ML estimates for possibly hypothetical materials

[ML-r²SCANh] BaZr₂SeO₄ (space group #9): ε_inf = 4.8
[an ML model of a dielectric-dependent hybrid + spin-orbit coupling] BiIn0.75Lu0.25O3/K0.5Ag0.5TaO3 on YScO3(001) (remark: this method failed a lab check): barrier height for holes going from the first layer to the second layer = 0.7 eV
[ML-DFT (r2SCAN)] LaHfSe₂N (space group #24) (remark: without LO-TO splitting): ω_max(Γ) = 643 cm-1
[ML-r²SCAN with HSE06 band edges] La₅Si₃/c-BN(110) contact (remark: this method failed a lab check): φBn = 2.3 eV
[ML-HSE06 on a learned potential's paths] BiSc3O6 (space group Ia-3), O migration by the vacancy mechanism, charge: -2, path: the easiest: migration barrier = 0.8 eV
[ML-RPBE] Sr₈Sb₇O₂₄ (space group #156), (0001) slab: energy of hydrogen adsorption with the revised Perdew–Burke–Ernzerhof (RPBE) functional = -0.3 eV
[ML-r²SCAN+rVV10] C₈H₈Pt₂N₆O₇S (space group #9): effective mass of holes = 5 m_e
[ML-DD-RSH-CAM] Tm2O3 (space group Pnma), F on O's site (remark: further charges may be stable; 4f levels left out): (+/0) level relative to the valence band maximum = 5.5 eV
[ML-DFT (r2SCAN)] Tm₃ZnN (space group #63): ρ(300 K) = 83 μΩ·cm
[ML-DFT (r2SCAN)] Mg₁₅BeSi₁₆As₃₂ (space group #81), (100) slab: E_surf = 0.9 J/m2
[ML-DFT (r2SCAN)] Ba₂CaAu₄Ge₃ (space group #115): ρ(300 K) = 66 μΩ·cm
[ML-hybrid DFT (HSE06)] Pb₂LiCdP₂ (space group #127): estimated energy band gap = 0.0 eV